Rough figures, taken from calculations and perturbed at random

4H-SiC, As on Si's site next to a vacancy of C
functional: approximate HSE06
+1/0 level relative to the VBM: 2.15 eV

wurtzite GaN, single In atom replacing Ga adjacent to the Mn_Ga substitutional defect
functional: approximate HSE06
+2/+1 thermodynamic level (from VBM): 0.72 eV

silicon, interstitial carbon beside substitutional phosphorus on the silicon sublattice
functional: approximate HSE06
binding energy for P_Si(+1) + C_i(-1) → P_Si–C_i(0): 1.13 eV

α-Al2O3, N on O's site next to Zn on Al's site
functional: approximate HSE06
remark: the host may rearrange around N_O–Zn_Al(+3)
E(+3/+2) − E_VBM: 1.03 eV

InGaZnO4 in P2/m, single Zn vacancy and Al on the Ga sublattice side by side, an ordered alloy
functional: approximate HSE06
remark: the host may rearrange around Al_Ga–v_Zn(0); Al_Ga–v_Zn can rearrange into a lower defect; the host may rearrange around v_Zn(0)
neutral-state association energy: 0.19 eV

zinc-blende ZnSe, Ga atom at an interstitial site in the +1 charge state
functional: approximate HSE06
migration energy (in all three dimensions): 1.01 eV

hexagonal La2O3, interstitial P in charge state +5
functional: approximate r2SCAN
remark: The lowest form's or the saddle's largest moves, in the smaller cell and then in HSE06, add up to over 0.8 Å, so HSE06's value is less sure
migration barrier (within the (0 0 1) plane): 2.92 eV

hexagonal BN, nearest-neighbor pair of a H_i interstitial and a vacant boron site
functional: approximate HSE06
-1/-2 level, VBM-referenced: 3.98 eV

HfZrO4 in Pc, substitutional Ta on the Hf sublattice beside N replacing an O atom, an ordered alloy
functional: approximate HSE06
remark: some electrons of N_O–Ta_Hf(-4) may be the host's own; some electrons of N_O–Ta_Hf(-5) may be the host's own; N_O–Ta_Hf(-5) may not be converged
-4/-5 thermodynamic level (from VBM): 5.65 eV

HfO2, Ag on interstitial sites in the +2 charge state, monoclinic, unpaired electrons: 1
functional: approximate HSE06
hopping barrier for long-range diffusion (within the (1 0 0) plane): 2.9 eV

TiO2 in I41/amd, Sb on interstitial sites with charge +5, anatase
functional: approximate r2SCAN
remark: In r2SCAN a form with the displaced host atom further from the guest, or the host further rearranged, lies up to 0.4 eV below the lowest compact form
migration barrier (in all three dimensions): 2.21 eV

cubic Sc2O3, nearest-neighbor pair of substitutional Mg on the Sc sublattice and a Mg_Sc substitution
functional: approximate HSE06
remark: the host may rearrange around Mg_Sc–Mg_Sc(+2); the host may rearrange around Mg_Sc–Mg_Sc(+1)
+2/+1 ionization level above the VBM: 0.36 eV